Estimated by a model fitted to DFT

Formula	Theory	Remark	Result
MgI<sub>2</sub> (0001)/PbSe (111)	surrogate r²SCAN+rVV10	-	work of interfacial separation 0.2 J m⁻²
P63/mmc Ru(10-10) on Pm-3m SrZrO3(100)	surrogate r²SCAN+rVV10	this method failed a lab check: work of separation	work of interfacial separation 2.15 J m⁻²
KNbO<sub>3</sub> (010)/SnO<sub>2</sub> (100)	surrogate r²SCAN+rVV10	-	work of interfacial separation 1.37 J m⁻²
CoAl (110)/tugarinovite-type MoO<sub>2</sub> (−101) interface	surrogate r²SCAN+rVV10	this method has passed no lab check, and failed one on pairs that react	work of separation (WoS) 2.14 J m⁻²
Ti<sub>3</sub>AlC<sub>2</sub> (0001)/B<sub>6</sub>P (0001)	surrogate r²SCAN+rVV10	this method failed a lab check: work of separation	work of interfacial separation 5.77 J m⁻²
Ni<sub>3</sub>P (100)/YZn (111)	surrogate r²SCAN+rVV10	-	work of interfacial separation 3.38 J m⁻²
BaO<sub>2</sub> (001)/BaSrTi<sub>2</sub>O<sub>6</sub> (110) [perovskite (100)]	surrogate r²SCAN+rVV10	-	work of interfacial separation 1.88 J m⁻²
Ru (0001)/Rb<sub>2</sub>CaH<sub>4</sub> (001)	surrogate r²SCAN+rVV10	this method failed a lab check: work of separation	work of interfacial separation 0.91 J m⁻²
Ta<sub>3</sub>Al<sub>2</sub>C (110)/K<sub>2</sub>S (110)	surrogate r²SCAN+rVV10	this method failed a lab check: work of separation	work of interfacial separation 1.11 J m⁻²
ScNi<sub>2</sub> (111)/BaMg<sub>2</sub>Sb<sub>2</sub> (0001)	surrogate r²SCAN+rVV10	this method failed a lab check: work of separation	work of interfacial separation 2.35 J m⁻²
Y<sub>2</sub>BiO<sub>2</sub> (001)/Au (110)	surrogate r²SCAN+rVV10	-	work of interfacial separation 2.97 J m⁻²
Pmmn Cu3Al(001) on Fm-3m Co2FeSi(110)	surrogate r²SCAN+rVV10	-	work of interfacial separation 3.34 J m⁻²
Ni<sub>3</sub>Si (100)/Ti<sub>2</sub>C (100)	surrogate r²SCAN+rVV10	-	work of interfacial separation 4.35 J m⁻²
Ba<sub>2</sub>SnO<sub>4</sub> (001)/SrHfO<sub>3</sub> (101)	surrogate r²SCAN+rVV10	-	work of interfacial separation 2.58 J m⁻²
LuRh<sub>2</sub> (100)/triclinic HfZrO<sub>4</sub> (001) [baddeleyite (001)]	surrogate r²SCAN+rVV10	this method failed a lab check: work of separation	work of interfacial separation 2.32 J m⁻²
Pnma CaSnO3(001) on P42/mnm Bi2MgO6(110)	surrogate r²SCAN+rVV10	-	work of interfacial separation 1.28 J m⁻²
P63/mmc Ru(10-10) on Fm-3m ThGe(100)	surrogate r²SCAN+rVV10	-	work of interfacial separation 3.98 J m⁻²
Zr<sub>2</sub>Si (211)/PrHg (100)	surrogate r²SCAN+rVV10	-	work of interfacial separation 2.43 J m⁻²
YMg (110)/Ti<sub>3</sub>SiC<sub>2</sub> (0001)	surrogate r²SCAN+rVV10	-	work of interfacial separation 3.23 J m⁻²
Cmc21 ZrGeTe4(010) on I4/mmm Sr3Ti2O7(001)	surrogate r²SCAN+rVV10	-	work of interfacial separation 0.27 J m⁻²
HoRh (110)/Cu<sub>3</sub>NbSe<sub>4</sub> (110)	surrogate r²SCAN+rVV10	this method failed a lab check: work of separation	work of interfacial separation 1.74 J m⁻²
HfIr<sub>3</sub> (100)/BaB<sub>2</sub>Se<sub>6</sub> (001)	surrogate r²SCAN+rVV10	this method failed a lab check: work of separation	work of interfacial separation 2.44 J m⁻²
I4/mcm Nb5Si3(100) on Im-3m W(100)	surrogate r²SCAN+rVV10	-	work of interfacial separation 5.04 J m⁻²
Cu(111) on In2O3(11−20) (corundum structure)	surrogate r²SCAN+rVV10	this method failed a lab check: a work of adhesion's change between two substrates	work of separation (WoS) 1.5 J m⁻²
C2/m Ti8Se3(001) on Fm-3m Co2MnGa(110)	surrogate r²SCAN+rVV10	-	work of interfacial separation 3.32 J m⁻²
PrMg<sub>2</sub> (110)/cubic CuI (110)	surrogate r²SCAN+rVV10	this method failed a lab check: work of separation	work of interfacial separation 1.49 J m⁻²
Al (100)/MgSiAs<sub>2</sub> (101)	surrogate r²SCAN+rVV10	this method failed a lab check: work of separation	work of interfacial separation 1.04 J m⁻²
Pt (111)/CuBSe<sub>2</sub> (110)	surrogate r²SCAN+rVV10	this method failed a lab check: work of separation	work of interfacial separation 1.82 J m⁻²
HoS (100)/SnF<sub>3</sub> (100)	surrogate r²SCAN+rVV10	this method failed a lab check: work of separation	work of interfacial separation 1.73 J m⁻²
Nb<sub>3</sub>Te<sub>4</sub> (10-10)/Ag (100)	surrogate r²SCAN+rVV10	-	work of interfacial separation 1.31 J m⁻²
CaBr<sub>2</sub> (010)/perovskite CaSnO<sub>3</sub> (100)	surrogate r²SCAN+rVV10	-	work of interfacial separation 0.92 J m⁻²
P-3m1 Co2AlSi2(11-20) on I41/amd YSi2(103)	surrogate r²SCAN+rVV10	-	work of interfacial separation 2.2 J m⁻²